{"formula": "Sr₄P₂O(110)/silicon triboride (100) interface", "xc": "ML-r2SCAN+rVV10", "remark": "this method failed a lab check", "interface separation energy [J m-2]": 1.9}
{"formula": "SrGa₄O₇(100)/InGaO₃(0001) interface", "xc": "ML-r2SCAN+rVV10", "remark": "this method failed a lab check", "interface separation energy [J m-2]": 2.1}
{"formula": "zinc germanium phosphide (110)/pentaniobium trisilicide (101) interface", "xc": "ML-r2SCAN+rVV10", "remark": "this method failed a lab check", "interface separation energy [J m-2]": 2.7}
{"formula": "MgCu₂(111)/Ge₄As₂Te₇(0001) interface", "xc": "ML-r2SCAN+rVV10", "remark": "this method failed a lab check", "interface separation energy [J m-2]": 1.2}
{"formula": "F-43m ZrCoBi(100) on F-43m GaAs(110), fit 2", "xc": "ML-r2SCAN+rVV10", "remark": "this method failed a lab check", "interface separation energy [J m-2]": 1.5}
{"formula": "trititanium aluminide (0001)/copper gallium diselenide (110) interface", "xc": "ML-r2SCAN+rVV10", "remark": "this method failed a lab check", "interface separation energy [J m-2]": 2.4}
{"formula": "P63/mmc Na3As(0001) on I41/amd HfSiO4(101)", "xc": "ML-r2SCAN+rVV10", "remark": "this method failed a lab check", "interface separation energy [J m-2]": 1.5}
{"formula": "yttrium nitride (100)/Ba₂ZrS₄(001) interface", "xc": "ML-r2SCAN+rVV10", "remark": "this method failed a lab check", "interface separation energy [J m-2]": 0.6}
{"formula": "Sb₂Te(0001)/AlInAs₂(100) [zincblende (110)] interface", "xc": "ML-r2SCAN+rVV10", "remark": "this method failed a lab check", "interface separation energy [J m-2]": 0.4}
{"formula": "titanium nitride (100)/Gd₂BiO₂(001) interface", "xc": "ML-r2SCAN+rVV10", "remark": "this method failed a lab check", "interface separation energy [J m-2]": 1.6}
{"formula": "P63/mcm Sc5Si3(10-10) on R3m MoS2(0001)", "xc": "ML-r2SCAN+rVV10", "remark": "this method failed a lab check", "interface separation energy [J m-2]": 1.6}
{"formula": "yttrium monoselenide (100)/lithium(110) interface", "xc": "ML-r2SCAN+rVV10", "remark": "this method failed a lab check", "interface separation energy [J m-2]": 0.9}